# A fitted model's guesses for possibly hypothetical materials

Calculations on the largely disordered AuGa/amorphous HfSiO4 interface with ML-DFT-r2SCAN (remark: a learned potential made the glass) yield a work per unit area to separate the interface without relaxation of 0.53 J/m2.